Estimated by a model fitted to DFT

According to ML-predicted r2SCAN+rVV10, a V2GaC(0001)/LaMg(110) junction has a work of separation per unit area of 2.92 J/m².

At the ML-predicted r2SCAN+rVV10 level, F-43m GaN(100) on R-3m Ca2PI(10-14) shows a work of separation per unit area of 2.12 J/m².

At the ML-predicted r2SCAN+rVV10 level, a TiO2(100) [P4_2/mnm]/BiAlO3(11-20) junction shows a work of separation per unit area of 2.27 J/m².

According to ML-predicted r2SCAN+rVV10, an In(001)/NbTe4(110) junction has a work of separation per unit area of 0.65 J/m².

According to ML-predicted r2SCAN+rVV10, a ThRh3(100)/MgF2(100) junction (remark: this method failed a lab check: work of separation) has a work of separation per unit area of 0.49 J/m².

According to ML-predicted r2SCAN+rVV10, a FePt(101)/AlB2-type YSi2(10-10) junction has a work of separation per unit area of 3.25 J/m².

According to ML-predicted r2SCAN+rVV10, Im-3m Cr(110) on F-43m SiC(110) (remark: this method failed a lab check: work of separation) has a work of separation per unit area of 4.61 J/m².

At the ML-predicted r2SCAN+rVV10 level, P21/m Pt6Si5(001) on P6/mmm LaCu2(10-11) shows a work of separation per unit area of 2.78 J/m².